Surrogate-model predictions

With surrogate r²SCAN+rVV10, we obtain for Pm-3m BaZrO3(100) on P4/nmm BaZrN2(001) a work of separation of 2.8 J/m².
Calculations on Pa-3 PdSb2(100) on Ibam V6Si5(110) with surrogate r²SCAN+rVV10 yield a work of separation of 2.1 J/m².
With surrogate r²SCAN+rVV10, we obtain for Ti9Se2(100) [Pbam] deposited on TmAu(110) [Pm-3m] a work of separation of 2.8 J/m².
Calculations on Pmn21 Cu2MgSiS4(010) on I4/mcm SrS2(100) with surrogate r²SCAN+rVV10 yield a work of separation of 0.9 J/m².
Calculations on Fd-3m YNi2(100) on Pnma Ni3B(011) with surrogate r²SCAN+rVV10 yield a work of separation of 3.7 J/m².
Calculations on P4/mbm Hf3Si2(100) on I-42d CuGaTe2(110) with surrogate r²SCAN+rVV10 (remark: this method failed a lab check: work of separation) yield a work of separation of 2 J/m².
With surrogate r²SCAN+rVV10, we obtain for Yb(111) [Fm-3m] deposited on Hf(10-11) [P63/mmc] a work of separation of 2.3 J/m².
With surrogate r²SCAN+rVV10, we obtain for WSi2(001) [I4/mmm] deposited on YSi2(10-10) [P6/mmm] a work of separation of 2.3 J/m².
With surrogate r²SCAN+rVV10, we obtain for Immm Na2PtO2(001) on P-3m1 CaCd2Sb2(0001) a work of separation of 0.6 J/m².
Calculations on V3S(110) [I-42m] deposited on TlI(010) [Cmcm] with surrogate r²SCAN+rVV10 (remark: this method failed a lab check: work of separation) yield a work of separation of 0.7 J/m².
With surrogate r²SCAN+rVV10, we obtain for Pm-3m HoRh(110) on P63/mmc Re(0001) a work of separation of 3.7 J/m².
Calculations on CoSn(20-21) [P6/mmm] deposited on Mo3Ge(100) [Pm-3n] with surrogate r²SCAN+rVV10 yield a work of separation of 3.5 J/m².